Li(110) in contact with TaN(001) (rock salt structure)
functional: ML-r2SCAN+rVV10
remark: this method failed a lab check
work of separation: 1.8 J/m²

amorphous Zr79La21 oxynitride with 38% N
functional: ML-r2SCAN+rVV10
remark: a learned potential made the glass
density: 5.7 g/cm³

TlNa3Cs2O4 (Pnnm, No. 58)
functional: ML-r²SCAN
predicted band gap: 2.0 eV

GaAs/GaAs0.875P0.125 heterojunction on GaP0.875Sb0.125(001)
functional: ML-HSE06 + spin-orbit coupling
remark: this method failed a lab check
hole barrier from the first layer into the second: 0.1 eV

BiTcNbLi (F-43m, No. 216)
functional: ML-r²SCAN
electron effective mass: 0.4 m_e

AlSb(110) [F-43m]/LaFeO3(100) [Pnma] heterojunction
functional: ML-r2SCAN+rVV10 with HSE06 band edges
valence offset (film less substrate): 2.6 eV

1L-ZrSe2 in contact with 1T-TaSe2
functional: ML-r2SCAN+rVV10
unrelaxed work of separation: 0.3 J/m²

SnLi4P10 (R3m, No. 160)
functional: ML-HSE06
predicted band gap: 1.0 eV

Zr2GeTe4O2 (Cmc2_1, No. 36)
functional: ML-r²SCAN
electron effective mass: 0.5 m_e

Hf4Zn8Ni3Pd9 (P-3m1)
functional: ML-r²SCAN
bulk modulus: 157 GPa

Ru3SeS5 (Pmn2_1, No. 31), neutral missing Ru atom, in the ruthenium-rich limit
functional: ML-r2SCAN+rVV10
formation energy: 2.4 eV

NaCa2(N3)5 (Pnma)
functional: ML-r²SCAN
hole mass: 6 m_e

PbIr7TlU7 (Cmcm, No. 63)
functional: ML-r²SCAN
bulk modulus: 126 GPa

Ba4MgO6 (R-3c)
functional: ML-r²SCAN
remark: without LO-TO splitting
highest zone-center phonon: 538 cm-1

amorphous Si–Ti–La–O–N (19 at.% Si, 14.5 at.% Ti, 1.8 at.% La, 55 at.% O and 9.7 at.% N)
functional: ML-r²SCAN
remark: a learned potential made the glass
formation energy: -2.7 eV/atom

Fr2MoBr6 (Fm-3m)
functional: ML-r2SCAN+U+rVV10
electron effective mass: 4 m_e